Estimated by a model fitted to DFT

Task: estimate the ML-predicted r2SCAN meta-GGA result for diffusion of the Ge_Rh-V_Rh complex in rhodium (space group Fm-3m) (fcc).
Answer: migration barrier 1.56 eV

Task: estimate the ML-HSE06 hybrid DFT result for Mo_Ga-Ti_Ga in monoclinic gallium oxide (remark: shallow levels aren't counted).
Answer: charge-state transition level (4+/3+) referenced to the VBM 1.04 eV

Q: What does estimated HSE06 hybrid DFT give for Bi_Si-Cr_i in diamond cubic silicon (space group Fd-3m)?
A: The pairing energy for (Bi_Si-Cr_i)[2+] from Bi_Si[+] + Cr_i[+] (isolated defects minus complex) is -0.31 eV.

Q: What does ML-HSE06 hybrid DFT give for Cu_Hf-La_Hf in ferroelectric orthorhombic hafnium oxide (remark: shallow levels aren't counted)?
A: The charge-state transition level (2-/3-) referenced to the VBM is 2.27 eV.

Task: estimate the ML-estimated HSE06 hybrid DFT result for In on Si's site next to Sb on Si's site in zinc-blende SiGe (space group F-43m) (an ordered alloy).
Answer: pairing energy for EF at the VBM (isolated defects minus complex) 0.2 eV

Q: What does ML-estimated HSE06 hybrid DFT give for migration of the bismuth interstitial in zinc telluride (space group F-43m) (zinc-blende, 1+ charge state)?
A: The migration barrier is 0.88 eV.

Q: What does ML-estimated HSE06 hybrid DFT give for Mg on Al's site next to Sc on Al's site in alpha-Al2O3 (space group R-3c) (remark: shallow levels aren't counted)?
A: The charge-state transition level (0/-) referenced to the VBM is 0.89 eV.

Q: What does ML-estimated HSE06 hybrid DFT give for Be_Zr-W_Zr in monoclinic zirconia (space group P21/c)?
A: The pairing energy for Fermi level at the host's own trapped hole's level (isolated defects minus complex) is 0.05 eV.

Task: estimate the surrogate HSE06 hybrid DFT result for C_Ga-Y_Ga in wurtzite gallium nitride.
Answer: pairing energy for (C_Ga-Y_Ga)[0] from C_Ga[+] + Y_Ga[0] + e⁻ (isolated defects minus complex) 0.75 eV

Task: estimate the ML-HSE06 hybrid DFT result for Al_Ga-Ga_As in zinc blende gallium arsenide (space group F-43m).
Answer: pairing energy for (Al_Ga-Ga_As)[0] from Al_Ga[0] + Ga_As[0] (isolated defects minus complex) 0.23 eV

Q: What does ML-predicted HSE06 hybrid DFT give for Cl_N-Li_B in boron nitride (space group F-43m) (remark: shallow levels aren't counted)?
A: The charge-state transition level (+/0) referenced to the VBM is 1.12 eV.

Q: What does ML-HSE06 hybrid DFT give for Ge_Be-V_Be in bromellite (beryllium oxide) (remark: shallow levels aren't counted)?
A: The charge-state transition level (0/2-) under the CBM is 3.24 eV.

Q: What does ML-estimated HSE06 hybrid DFT give for Fe_Si-Li_i in alpha-quartz silica (space group P3221)?
A: The pairing energy for EF at midgap (isolated defects minus complex) is 1.31 eV.

Task: estimate the surrogate HSE06 hybrid DFT result for P on O's site next to interstitial Cr in hexagonal La2O3 (space group P-3m1).
Answer: pairing energy for (P_O-Cr_i)[2-] from P_O[-] + Cr_i[-] (isolated defects minus complex) 0.5 eV

Task: estimate the ML-HSE06 hybrid DFT result for As_B-O_i in c-boron arsenide.
Answer: pairing energy for (As_B-O_i)[0] from As_B[0] + O_i[0] (isolated defects minus complex) 0.34 eV

Task: estimate the ML-estimated HSE06 hybrid DFT result for La_Zn-V_O in wurtzite zinc oxide (space group P63mc) (remark: shallow levels aren't counted).
Answer: charge-state transition level (3+/+) referenced to the VBM 1.12 eV

Q: What does surrogate HSE06 hybrid DFT give for Ti_Si-W_Si in 4H-silicon carbide (space group P63mc)?
A: The pairing energy for (Ti_Si-W_Si)[0] from Ti_Si[0] + W_Si[0] (isolated defects minus complex) is 0.24 eV.

Q: What does estimated HSE06 hybrid DFT give for Sn_Ca-V_Ca in fluorite calcium fluoride?
A: The pairing energy for neutral defects (isolated defects minus complex) is 8.78 eV.

Task: estimate the ML-HSE06 hybrid DFT result for Hf_Cu-Be_i in cuprite (cuprous oxide) (remark: shallow levels aren't counted).
Answer: charge-state transition level (2+/+) under the CBM 1.43 eV

Q: What does ML-predicted HSE06 hybrid DFT give for I_N-P_Si in beta-silicon nitride (remark: shallow levels aren't counted)?
A: The charge-state transition level (3+/+) referenced to the VBM is 1.8 eV.

Task: estimate the ML-predicted HSE06 hybrid DFT result for an O-for-S substitution adjacent to a B-for-Zn substitution in zinc-blende ZnS (space group F-43m).
Answer: pairing energy for (B_Zn-O_S)[-] from B_Zn[-] + O_S[0] (isolated defects minus complex) 0.45 eV

Task: estimate the ML-predicted HSE06 hybrid DFT result for Ca_Ge-N_i in α-quartz germanium dioxide.
Answer: pairing energy for EF at midgap (isolated defects minus complex) 2.64 eV

Task: estimate the surrogate HSE06 hybrid DFT result for Ca_Ga-Mg_Ga in IGZO (space group P2/m) (an ordered alloy).
Answer: pairing energy for (Ca_Ga-Mg_Ga)[+] from Ca_Ga[+] + Mg_Ga[0] (isolated defects minus complex) 0.47 eV

Task: estimate the ML-estimated HSE06 hybrid DFT result for migration of the iron interstitial in lithium tantalate (space group R3c) (rhombohedral, neutral charge state).
Answer: migration barrier 0.76 eV